formula & space group & case & method & remark & result \\
\hline
monoclinic Cr1 Na2 Se6 Zr2 & C2/m & P substituting for Cr, Δμ at the growth limit of lowest defect ΔH_f & ML-r2SCAN with HSE06 band edges & further charges may be stable & E_form (E_F at midgap) 1.25 eV \\
tetragonal Ca4 Ge1 P4 & P42/nmc & Fe substituting for Ca, Δμ at the growth limit of lowest defect ΔH_f & ML-r2SCAN with HSE06 band edges & further charges may be stable & E_form (E_F at midgap) 1.90 eV \\
grossite CA2 & - & O vacancy, Δμ at the growth limit of lowest defect ΔH_f & ML-r2SCAN with HSE06 band edges & further charges may be stable & E_form (E_F at midgap) 0.35 eV \\
tetragonal Al1 In1 P2 & P-4m2 & S substituting for P, Δμ at the growth limit of lowest defect ΔH_f & ML-r2SCAN with HSE06 band edges & further charges may be stable & E_form (E_F at midgap) 0.37 eV \\
hexagonal aluminium phosphide & P63mc & Sn substituting for Al, Δμ at the growth limit of lowest defect ΔH_f & ML-r2SCAN with HSE06 band edges & further charges may be stable & E_form (E_F at midgap) 0.36 eV \\
monoclinic O8 Sc1 Ti2 V1 & P21/c & vanadium on the Sc site, Δμ at the growth limit of lowest defect ΔH_f & ML-r2SCAN with HSE06 band edges & further charges may be stable & E_form (E_F at midgap) -0.23 eV \\
monoclinic As1 P3 Sn2 Zn2 & C2 & H interstitial, Δμ at the growth limit of lowest defect ΔH_f & ML-r2SCAN with HSE06 band edges & further charges may be stable & E_form (E_F at midgap) 1.53 eV \\
MgGeAs2 & I-42d & V on Ge's site & an ML model of the study of a defect (r2SCAN, against HSE06's band edges) & further charges may be stable & defect formation energy at mid-gap under the most favorable growth conditions 1.48 eV \\
Cu2WO4 & P-1 & interstitial P, in the growth that favours it most & ML-r2SCAN with HSE06 band edges & further charges may be stable & E_form (E_F at midgap) 5.16 eV \\
monoclinic Mg4 O5 Zn1 & C2/m & Mg vacancy, Δμ at the growth limit of lowest defect ΔH_f & ML-r2SCAN with HSE06 band edges & further charges may be stable & E_form (E_F at midgap) 0.57 eV \\
Cu2MgSiSe2S2 & Fmm2 & Mn on Si's site, in the growth that favours it most & ML-r2SCAN with HSE06 band edges & further charges may be stable & E_form (E_F at midgap) 0.70 eV \\
orthorhombic Bi1 P1 Se4 & Pmma & Se vacancy, Δμ at the growth limit of lowest defect ΔH_f & ML-r2SCAN+rVV10 with HSE06 band edges & further charges may be stable & E_form (E_F at midgap) 0.71 eV \\